Estimated by a model fitted to DFT

| compound | method | remark | work of separation [J/m²] |
|---|---|---|---|
| interface between Ti (0001) and cubic perovskite-structured SrVO3 (110) | ML-estimated r²SCAN+rVV10 | this method has passed no lab check, and failed one on pairs that react | 3.45 |
| rhombohedral B6As (01-12) with an α-MoGe2 (001) overlayer | ML-estimated r²SCAN+rVV10 | this method failed a lab check: work of separation | 2.5 |
| hexagonal Nb2GaC (0001) with a CrB-type NiB (010) overlayer | ML-estimated r²SCAN+rVV10 | - | 4.48 |
| hexagonal InGaO3 (0001) with a cubic PbS (110) overlayer | ML-estimated r²SCAN+rVV10 | - | 0.57 |
| CsCl-type NdHg (111) with a monoclinic NbTe2 (20-1) overlayer | ML-estimated r²SCAN+rVV10 | - | 1.46 |
| hexagonal WS2 (0001) with a rhombohedral NaInSe2 (10-14) overlayer | ML-estimated r²SCAN+rVV10 | - | 0.28 |
| cubic KCl (100) with a zircon-type HfSiO4 (110) overlayer | ML-estimated r²SCAN+rVV10 | - | 0.29 |
| zinc-blende ZnTe (111)A with a cubic K2O (111) overlayer | ML-estimated r²SCAN+rVV10 | - | 0.83 |